TaPt6Cu (space group Cm) by ML-r2SCAN -> E_coh (SOC) 5.7 eV per atom